Within ML-r²SCAN+rVV10 with HSE06 band edges, a trigonal Cs₂PtC₂ (112̄0)/cubic Ge (100) heterostructure is found to have a VBM of Cs₂PtC₂ relative to Ge of -0.76 eV.
C2/c NdNbO4(010) on Pna21 BiInO3(110) was studied in ML-r²SCAN+rVV10 with HSE06 band edges (remark: 4f levels left out), where its VBM of NdNbO₄ relative to BiInO₃ equals -1.26 eV.
Within ML-r²SCAN+rVV10 with HSE06 band edges, a rhombohedral RbDyO₂ (101̄4)/hexagonal AcBr₃ (101̄0) heterostructure (remark: 4f levels left out) is found to have a VBM of RbDyO₂ relative to AcBr₃ of 1.67 eV.
Within ML-r²SCAN+rVV10 with HSE06 band edges, a rhombohedral RbSmO₂ (101̄4)/cubic Ge (111) heterostructure (remark: 4f levels left out) is found to have a VBM of RbSmO₂ relative to Ge of -2.86 eV.